Values estimated by a neural network for known or invented materials.

compound; symmetry; functional; average sound velocity [km/s]
MnGaTaO6; P4_2nm; ML-r²SCAN+U; 4.49
Sr3ZnIr2O9; P6_3/mmc; ML-r2SCAN; 2.77
Lu3Y2Ge4; C2/m; ML-r2SCAN; 2.72
CoRh9Ir2; P4/mmm; ML-r2SCAN; 3.82
Ti2NbAl; Pm; ML-r2SCAN; 3.68
V4W3; R-3m; ML-r2SCAN; 2.43
La8CoNiRu2; P2/m; ML-r2SCAN; 1.71
Ti2Ni2Si; P4/mbm; ML-r2SCAN; 4.06
GaAu7; Fm-3m; ML-r2SCAN; 1.121
C8H5Mn2NO8; P-1; ML-r²SCAN+rVV10; 2.78
Mn4Fe5; I4/mmm; ML-r2SCAN; 3.13
Y8Cu4Ge16Pd3Au9; Pmma; ML-r2SCAN; 2.41
Nb5ZrPt2; P-4m2; ML-r2SCAN; 3.16
Ca8Sr; Cmcm; ML-r2SCAN; 2.43
SnHg; Pm-3m; ML-r2SCAN; 1.090
Cu3Pb2S2; R-3m; ML-r2SCAN; 1.58
Y6AuCo5; Cmmm; ML-r2SCAN; 2.86
MnTi2SbO8; Cmmm; ML-r²SCAN+U; 4.88
Mg2In2Cu4GeS9; I-4; ML-r2SCAN; 2.93
Sr9Ge2C3NF4; Fm-3m; ML-r2SCAN; 3.20
Ba2Co5Au4; P1; ML-r2SCAN; 1.80
B6Tl7BrO4; P-1; ML-r²SCAN+rVV10; 1.26
Ba2Ti5Ni3Sb2As2; P31m; ML-r2SCAN; 3.01
Ra3WO5Cl2; Cmcm; ML-r2SCAN; 1.85